Output of a DFT surrogate for real and hypothetical materials (not calculations):

Crystal	Space group	Case	Functional	Remark	Result
HgS4Zn3(102)	I-42m, tetragonal	-	ML-r²SCAN+rVV10	-	ionization potential 6.21 eV
GeMnRu(10-10)	P-62m, hexagonal	-	ML-r2SCAN meta-GGA	-	E_surf 1.88 J/m^2
Pr2O2Se(01-11)/Zr3GeO8(001)	-	-	ML-r²SCAN+rVV10 with HSE06 band edges	4f levels left out	VBO (Pr2O2Se − Zr3GeO8) 2.66 eV
Li2S4W	Pnma, orthorhombic	at 300 kelvin	ML-r²SCAN+rVV10	-	isotopically pure κ_ph 1.43 W/(m K)